Estimates from a network trained on simulations (not first-principles results)

Compound; Symmetry; Case; Functional; Isotopically pure lattice thermal conductivity [W/(m K)]
Rb3Sc4AgMo2O14; P-3m1; at 300 K; ML-r2SCAN; 2.13